{"formula": "trigonal Ga2Al4O9(10-10) surface", "sg": "No. 165", "case": "from the bulk band edges", "xc": "ML-HSE", "valence band maximum below the vacuum level [eV]": 8.51}
{"formula": "film of a-CaMgO2 on SiGe3", "xc": "ML-r2SCAN with hybrid band edges", "remark": "a learned potential made the glass; this method failed a lab check", "electron tunneling barrier [eV]": 1.97}